Pa2ZrC3 (P-3m1) / ML-r2SCAN meta-GGA / bulk modulus 196 GPa
Mg12SbP6N11 (Cmc21, no. 36) / ML-r2SCAN+rVV10 / bulk modulus 107 GPa
K2Rb2TeAs2Pt3 (P312, no. 149) / ML-DFT (PBEsol) / bulk modulus 34.2 GPa
Na2Sr5O10 (P-3m1, no. 164) / ML-r2SCAN meta-GGA / bulk modulus 70 GPa
Na2Ir5O10 (P2/m) / ML-r2SCAN meta-GGA / bulk modulus 112 GPa
LaNbIr2Al (I-4m2, no. 119) / ML-r2SCAN meta-GGA / bulk modulus 151 GPa
Ba2Al9B2Pd (P-4, no. 81) / ML-r2SCAN meta-GGA / bulk modulus 74 GPa
Mg8ScGe4Mo6 (P-3m1, no. 164) / ML-r2SCAN meta-GGA / bulk modulus 95 GPa
ZrScMn4B12 (P-6m2, no. 187) / ML-r2SCAN meta-GGA / bulk modulus 237 GPa
Sr2Zn2As3 (C2/m) / ML-r2SCAN meta-GGA / bulk modulus 54 GPa
Np3AmO8 (R-3m, no. 166) / ML-r2SCAN meta-GGA / bulk modulus 186 GPa
In2NiTe5Pt (I4/mmm, no. 139) / ML-r2SCAN+rVV10 / bulk modulus 41.0 GPa
TlErS2 (R-3m, no. 166) / ML-r2SCAN+rVV10 / bulk modulus 55 GPa
ordered Cs0.5Rb0.5Sc3Bi3NO2F20 (Pm, no. 6) / ML-r2SCAN meta-GGA / bulk modulus 31.3 GPa
Pt3P2 (C2/c) / ML-r2SCAN meta-GGA / bulk modulus 191 GPa
Sr2MgBe3Te8Au4 (Pmn21, no. 31) / ML-r2SCAN meta-GGA / bulk modulus 44.6 GPa
Ho4Ge3Ga (Pmm2, no. 25) / ML-r2SCAN meta-GGA / bulk modulus 87 GPa
Ti21N23 (P4/mmm, no. 123) / ML-r2SCAN meta-GGA / bulk modulus 279 GPa
Zn15PdTe15 (Pmm2) / ML-r2SCAN meta-GGA / bulk modulus 50.7 GPa
Ho2Be6Zn3Te8S4 (Pnma) / ML-r2SCAN meta-GGA / bulk modulus 57 GPa
CoPt2AuSeS6 (P4/m) / ML-r2SCAN+D4 / bulk modulus 78 GPa
G-phase Hf6Ni16Si7 / ML-r2SCAN meta-GGA / bulk modulus 212 GPa
Zr8CuNi2P4Pt (Pm, no. 6) / ML-r2SCAN meta-GGA / bulk modulus 159 GPa
MoPt6Au (P4/mmm, no. 123) / ML-r2SCAN meta-GGA / bulk modulus 255 GPa